Machine-learning estimates, not calculations

1. film of Cr (110) on RuSi (110): ML-r²SCAN+rVV10 (remark: this method has passed no lab check, and failed one on pairs that react) work of separation (WoS) 4.48 J m⁻²
2. film of bcc V (110) on tetragonal ZnP2 (001): ML-r²SCAN+rVV10 (remark: this method failed a lab check: work of separation) work of interfacial separation 2.47 J m⁻²
3. R-3m Bi4Se3(0001) on P42/mnm SnO2(101): ML-r²SCAN+rVV10 (remark: this method failed a lab check: work of separation) work of interfacial separation 0.62 J m⁻²
4. Pb(111) on Sr-ended SrMoO3(001) (cubic perovskite structure): ML-r²SCAN+rVV10 (remark: this method has passed no lab check, and failed one on pairs that react) work of separation (WoS) 0.73 J m⁻²
5. film of cubic Nb3Pt (100) on rock-salt HgPo (100): ML-r²SCAN+rVV10 work of interfacial separation 2.61 J m⁻²
6. I4/mcm Ta5Si3(110) on P4/mmm NbIr(101): ML-r²SCAN+rVV10 work of interfacial separation 4.62 J m⁻²
7. film of cubic SrPd2 (100) on orthorhombic Ir2Si (010): ML-r²SCAN+rVV10 work of interfacial separation 2.9 J m⁻²
8. film of tetragonal Ti5Se4 (110) on trigonal Sc2C (0001): ML-r²SCAN+rVV10 work of interfacial separation 1.8 J m⁻²